Machine-learning estimates, not calculations

{"compound": "I4/mcm Ba3SiO5(110) on R-3c LaAlO3(01-12)", "method": "ML-predicted r²SCAN+rVV10", "work of separation [J/m²]": 1.76}
{"compound": "P-3m1 Ba3MgNb2O9 (01-11) grown on Amm2 BaTiO3 (100)", "method": "ML-predicted r²SCAN+rVV10", "work of separation [J/m²]": 2.87}
{"compound": "Pbca PdSe2 (001) grown on F-43m SiGe (110)", "method": "ML-predicted r²SCAN+rVV10", "work of separation [J/m²]": 0.69}
{"compound": "P6/mmm HfB2 (0001) grown on P6/mmm YCo5 (0001)", "method": "ML-predicted r²SCAN+rVV10", "work of separation [J/m²]": 4.79}
{"compound": "P63/mmc La (0001) grown on I4/mmm TiGa3 (001)", "method": "ML-predicted r²SCAN+rVV10", "work of separation [J/m²]": 2.66}
{"compound": "Pnma ZrGe (110) grown on R-3m KErTe2 (10-14)", "method": "ML-predicted r²SCAN+rVV10", "remark": "this method failed a lab check: work of separation", "work of separation [J/m²]": 0.85}
{"compound": "Cmcm ZrSi(001) on P-3m1 SiTe2(0001)", "method": "ML-predicted r²SCAN+rVV10", "work of separation [J/m²]": 1.59}
{"compound": "Pm-3m PrB6 (111) grown on P4/mmm Ba2Nb5O9 (001)", "method": "ML-predicted r²SCAN+rVV10", "work of separation [J/m²]": 1.13}
{"compound": "I41/amd YSi2 (001) grown on Fd-3m ZrW2 (100)", "method": "ML-predicted r²SCAN+rVV10", "work of separation [J/m²]": 4.57}
{"compound": "Immm Nb3B4 (101) grown on Fm-3m Ir (100)", "method": "ML-predicted r²SCAN+rVV10", "work of separation [J/m²]": 5.81}
{"compound": "Pnma Ni3B(010) on I-42d AgGaS2(101)", "method": "ML-predicted r²SCAN+rVV10", "remark": "this method failed a lab check: work of separation", "work of separation [J/m²]": 2.52}
{"compound": "Pm-3n Mo3Si (100) grown on Fm-3m NbN (100)", "method": "ML-predicted r²SCAN+rVV10", "work of separation [J/m²]": 3.05}